| crystal | symmetry | system | functional | energy required to interchange two atoms on nearby lattice sites [eV] |
|---|---|---|---|---|
| Y-Pt compound Y3Pt4 | R-3 | Pt and Y on each other's sites, charge: 0 | ML-r²SCAN | 3.2 |
| Sr-Pd-Al compound SrPdAl3 | Cmcm | Al and Pd on each other's sites, charge: 0 | ML-r²SCAN | 0.7 |
| neptunium zinc arsenide (NpZn3As3) | R-3 | As and Zn on each other's sites, charge: 0 | ML-r²SCAN | 3.1 |
| Zr2C (dizirconium carbide) | R-3m | Zr and C on each other's sites, charge: 0 | ML-r²SCAN | 8.3 |
| Ti-Mn-Co-Ir compound Ti3Mn9CoIr3 | P4/nmm | Co and Ti on each other's sites, charge: 0 | ML-r²SCAN | 0.5 |
| MgCo2O4 (magnesium cobaltite) | I4_1/a | Mg and Co on each other's sites, charge: 0 | ML-r²SCAN+U | 0.9 |
| yttrium lutetium oxide (YLuO4) | C2/c | Lu and Y on each other's sites, charge: 0 | ML-r²SCAN | 0.4 |
| cobalt aluminum oxide (Co7Al22O40) | C2 | Co and Al on each other's sites, charge: 0 | ML-r²SCAN | 0.3 |
| Pb2PuO5 | C2/m | Pu and Pb on each other's sites, charge: 0 | ML-r²SCAN+U+rVV10 | 1.0 |
| TlMnVSe3 | Cmcm | V and Tl on each other's sites, charge: 0 | ML-r²SCAN+rVV10 | 2.1 |
| IrS2 (iridium disulfide) | R3m | S and Ir on each other's sites, charge: 0 | ML-r²SCAN+rVV10 | 3.6 |
| MgGe2O5 | P-1 | Mg and Ge on each other's sites, charge: 0 | ML-r²SCAN | 1.4 |
| bismuth barium oxide (Bi2BaO5) | Cmc2_1 | Bi and Ba on each other's sites, charge: 0 | ML-r²SCAN | 1.6 |
| Ca-Mg-Cu compound Ca6MgCu22 | R3m | Mg and Cu on each other's sites, charge: 0 | ML-r²SCAN | 0.1 |
| ordered In0.125Ga0.875N | Cm | Ga and In on each other's sites, charge: 0 | ML-r²SCAN | -0.4 |
| Ca2PO3N | Pnma | N and O on each other's sites, charge: 0 | ML-r²SCAN | 0.2 |
| Hf3Co8Cu | R3m | Cu and Hf on each other's sites, charge: 0 | ML-r²SCAN | -0.1 |
| sodium titanium antimonide (Na8TiSb4) | Fd-3m | Ti and Na on each other's sites, charge: 0 | ML-r²SCAN+rVV10 | 1.7 |
| La2Zn3GePd5 | Cmmm | Pd and Ge on each other's sites, charge: 0 | ML-r²SCAN+rVV10 | 0.7 |
| AgMg2GaTe4 | I-42m | Ag and Mg on each other's sites, charge: 0 | ML-r²SCAN | 0.3 |
| K7NaGa16O28 | P-31m | Ga and K on each other's sites, charge: 0 | ML-r²SCAN | 4.2 |
| W2FeSn2 | P4/mbm | Fe and W on each other's sites, charge: 0 | ML-r²SCAN | 0.6 |
| Ba-Mg-Ga-Ag compound Ba6Mg4Ga5Ag2 | Cmcm | Ba and Ga on each other's sites, charge: 0 | ML-r²SCAN | 1.9 |
| Zn2W(CN)8 | I4/mcm | Zn and W on each other's sites, charge: 0 | ML-r²SCAN | 3.4 |
| GeO (germanium monoxide) | Pnma | Ge and O on each other's sites, charge: 0 | ML-r²SCAN+rVV10 | 4.7 |
| La2O2S (lanthanum oxysulfide) | I4/mmm | La and S on each other's sites, charge: 0 | ML-r²SCAN | 10.8 |
| Sr-Ni-Al compound Sr2Ni3Al9 | C2/c | Sr and Ni on each other's sites, charge: 0 | ML-r²SCAN | 4.2 |
| ordered Al0.5Ga0.5Sb | I-42d | Ga and Al on each other's sites, charge: 0 | ML-r²SCAN+rVV10 | 0.0 |
| Y4SiAs2Se | P2/m | As and Si on each other's sites, charge: 0 | ML-r²SCAN+rVV10 | 0.0 |
| MoPt3 | Pmmn | Pt and Mo on each other's sites, charge: 0 | ML-r²SCAN | 1.4 |
| AgScP2Se6 | P-31c | Sc and Ag on each other's sites, charge: 0 | ML-r²SCAN+rVV10 | 0.9 |
| MgGeS2O5 | P1 | Mg and Ge on each other's sites, charge: 0 | ML-r²SCAN | 0.9 |